Machine-learning estimates, not calculations

1. Cu3Au(111) in contact with Sn-terminated Zr2SnC(0001): ML-estimated r²SCAN+rVV10 (remark: this method has passed no lab check, and failed one on pairs that react) work of separation 2.32 J/m²